Surrogate-model predictions

Formula	Theory	Remark	Work of separation W_sep [J/m2]
V6Si5(011)/TaS2(0001)	ML-r2SCAN+rVV10	-	1.67
TiRu(110)/RbLaO2(0001)	ML-r2SCAN+rVV10	this method failed a lab check: work of separation	0.51